{"formula": "triclinic La2GeO4Br2", "sg": "P-1", "xc": "ML-r2SCAN+rVV10", "elastic constant (C11) [GPa]": 92}
{"formula": "tetragonal Nb3Cr2Ru", "sg": "P4/mmm", "xc": "ML-DFT-r2SCAN", "elastic constant (C11) [GPa]": 388}
{"formula": "monoclinic B10H18Bi2S7", "sg": "Pc", "xc": "ML-r2SCAN+rVV10", "elastic constant (C11) [GPa]": 31}
{"formula": "hexagonal Mg15In", "sg": "P-6m2", "xc": "ML-DFT-r2SCAN", "elastic constant (C11) [GPa]": 75}
{"formula": "orthorhombic Sr4Ti3O10", "sg": "Pbca", "xc": "ML-DFT-r2SCAN", "elastic constant (C11) [GPa]": 268}
{"formula": "orthorhombic Lu2SnS5", "sg": "Pbam", "xc": "ML-DFT-r2SCAN", "elastic constant (C11) [GPa]": 117}
{"formula": "FrTlS", "sg": "Pnma", "xc": "ML-r2SCAN+rVV10", "elastic constant (C11) [GPa]": 22}
{"formula": "rhombohedral GdHfAsSe", "sg": "R3m", "xc": "ML-DFT-r2SCAN", "elastic constant (C11) [GPa]": 153}
{"formula": "orthorhombic Sr2Sc2O5", "sg": "Pna2_1", "xc": "ML-DFT-r2SCAN", "elastic constant (C11) [GPa]": 192}
{"formula": "orthorhombic Ca2ScAl10CoNi3", "sg": "Pmn2_1", "xc": "ML-DFT-r2SCAN", "elastic constant (C11) [GPa]": 167}
{"formula": "tetragonal MgBeSi2P4", "sg": "I-4", "xc": "ML-DFT-r2SCAN", "elastic constant (C11) [GPa]": 139}
{"formula": "cubic Nb2Rh6Si", "sg": "Fm-3m", "xc": "ML-DFT-r2SCAN", "elastic constant (C11) [GPa]": 361}
{"formula": "orthorhombic ErZn2Ge2", "sg": "Cmcm", "xc": "ML-DFT-r2SCAN", "elastic constant (C11) [GPa]": 163}
{"formula": "monoclinic Cu2Ru3Se8", "sg": "C2/m", "xc": "ML-DFT-r2SCAN", "elastic constant (C11) [GPa]": 108}
{"formula": "cubic Sc16ZnSb10As4", "sg": "P-43m", "xc": "ML-DFT-r2SCAN", "elastic constant (C11) [GPa]": 145}
{"formula": "tetragonal In7CuPd6Pt7Rh", "sg": "I4/mmm", "xc": "ML-DFT-r2SCAN", "elastic constant (C11) [GPa]": 239}
{"formula": "orthorhombic Mg3TiSiSn3Ru7", "sg": "Pmmn", "xc": "ML-DFT-r2SCAN", "elastic constant (C11) [GPa]": 321}
{"formula": "tetragonal Hf4TaN5", "sg": "I4/m", "xc": "ML-DFT-r2SCAN", "elastic constant (C11) [GPa]": 554}
{"formula": "orthorhombic AuMo2Al10", "sg": "Cmcm", "xc": "ML-DFT-r2SCAN", "elastic constant (C11) [GPa]": 238}
{"formula": "monoclinic Ba2PtGaO6", "sg": "P2_1/c", "xc": "ML-DFT-r2SCAN", "elastic constant (C11) [GPa]": 225}
{"formula": "CaRhGa", "sg": "P4/nmm", "xc": "ML-DFT-r2SCAN", "elastic constant (C11) [GPa]": 133}
{"formula": "tetragonal CaMoRh2", "sg": "P4/mmm", "xc": "ML-DFT-r2SCAN", "elastic constant (C11) [GPa]": 239}
{"formula": "tetragonal La5Li5O13", "sg": "P4/m", "xc": "ML-DFT-r2SCAN", "elastic constant (C11) [GPa]": 174}
{"formula": "monoclinic SrMg2O3", "sg": "C2/m", "xc": "ML-DFT-r2SCAN", "elastic constant (C11) [GPa]": 222}
{"formula": "Tm2MgSi2", "sg": "P4/mbm", "xc": "ML-DFT-r2SCAN", "elastic constant (C11) [GPa]": 157}
{"formula": "C15H9NO4S", "sg": "P-1", "xc": "ML-r2SCAN+rVV10", "elastic constant (C11) [GPa]": 22}
{"formula": "triclinic GeMgP2O7", "sg": "P1", "xc": "ML-r2SCAN+U", "elastic constant (C11) [GPa]": 109}
{"formula": "triclinic Ag6At2SeS", "sg": "P1", "xc": "ML-DFT-r2SCAN", "elastic constant (C11) [GPa]": 46}
{"formula": "rhombohedral Zr5C4Hf", "sg": "R-3m", "xc": "ML-DFT-r2SCAN", "elastic constant (C11) [GPa]": 377}
{"formula": "trigonal Ba2Mo6Sb", "sg": "P-3m1", "xc": "ML-DFT-r2SCAN", "elastic constant (C11) [GPa]": 161}
{"formula": "tetragonal Cu6NbVTe8", "sg": "P-42m", "xc": "ML-r2SCAN+rVV10", "elastic constant (C11) [GPa]": 73}
{"formula": "cubic NiZrP", "sg": "F-43m", "xc": "ML-DFT-r2SCAN", "elastic constant (C11) [GPa]": 281}